## rhombohedral Ge2PoS6 (space group R3m, no. 160)
ML-r²SCAN+rVV10 results
electron mass (in the ab plane): 0.47 m_e